Machine-learning estimates, not calculations

We ran surrogate r2SCAN+rVV10 on P63/mmc Ti(10-11) on Fm-3m MgO(100) (remark: this method failed a lab check: work of separation) and found that its work of separation is 1.59 J/m².
When trigonal HfSe₂(0001) deposited on hexagonal BaAgP(0001) is calculated with surrogate r2SCAN+rVV10, the work of separation is 0.61 J/m².
We ran surrogate r2SCAN+rVV10 on the Pb(001)–α-silicon nitride-structured Si₃N₄(101̄0) interface (remark: this method failed its lab check) and found that its work of separation is 1.26 J/m².
When cubic TiCoSb(100) deposited on cubic CsAu(110) is calculated with surrogate r2SCAN+rVV10, the work of separation is 1.07 J/m².
When orthorhombic NbB(111) deposited on orthorhombic PtGe(011) is calculated with surrogate r2SCAN+rVV10, the work of separation is 3.04 J/m².
We ran surrogate r2SCAN+rVV10 on rhombohedral LaAlO₃(011̄2) deposited on cubic GaP(100) and found that its work of separation is 1.78 J/m².
When Ta(110) on VC(110) (rock salt structure) is calculated with surrogate r2SCAN+rVV10 (remark: this method has passed no lab check, and failed one on pairs that react), the work of separation is 5.71 J/m².
When P63/mcm Sc5Ge3(0001) on Cmcm NiB(111) is calculated with surrogate r2SCAN+rVV10, the work of separation is 2.65 J/m².
We ran surrogate r2SCAN+rVV10 on monoclinic Al₂O₃(100) deposited on rhombohedral RbPrSe₂(0001) and found that its work of separation is 0.23 J/m².
When tetragonal TaP(101) deposited on monoclinic SrBi₂O₄(100) is calculated with surrogate r2SCAN+rVV10 (remark: this method failed a lab check: work of separation), the work of separation is 0.96 J/m².
When Fm-3m Ir(100) on Pmmn Cu3Sn(001) is calculated with surrogate r2SCAN+rVV10, the work of separation is 4.02 J/m².
When P42/mnm TiO2(110) on Fm-3m KBr(110) is calculated with surrogate r2SCAN+rVV10, the work of separation is 0.61 J/m².
When F-43m GaAs(110) on Pn-3m Ag2O(110) is calculated with surrogate r2SCAN+rVV10, the work of separation is 1.6 J/m².
When L12 NbRh₃(100) deposited on ZrSi2-type HfGe₂(001) is calculated with surrogate r2SCAN+rVV10, the work of separation is 4.17 J/m².
We ran surrogate r2SCAN+rVV10 on rock-salt TbN(100) deposited on rhombohedral RbTmO₂(0001) and found that its work of separation is 0.18 J/m².
When trigonal ZrTe₂(0001) deposited on tetragonal Nb₄O₅(101) is calculated with surrogate r2SCAN+rVV10, the work of separation is 1.17 J/m².
We ran surrogate r2SCAN+rVV10 on cubic Co₂MnGa(110) deposited on tetragonal Ta₂B(001) and found that its work of separation is 4.75 J/m².
When Cmcm AgCuS(100) on P42/mnm SnO2(110) is calculated with surrogate r2SCAN+rVV10, the work of separation is 0.85 J/m².
We ran surrogate r2SCAN+rVV10 on hexagonal TaB₂(0001) deposited on cubic ScPt₃(111) and found that its work of separation is 5 J/m².
We ran surrogate r2SCAN+rVV10 on B2 TiTc(111) deposited on hexagonal CdS(0001)A (remark: this method failed a lab check: work of separation) and found that its work of separation is 3.04 J/m².
We ran surrogate r2SCAN+rVV10 on Cmcm VB(001) on Pnnm RuSb2(010) (remark: this method failed a lab check: work of separation) and found that its work of separation is 2.7 J/m².
When monoclinic CuAl(112̄) deposited on monoclinic Sr₂Ru₃O₁₀(100) is calculated with surrogate r2SCAN+rVV10, the work of separation is 2.95 J/m².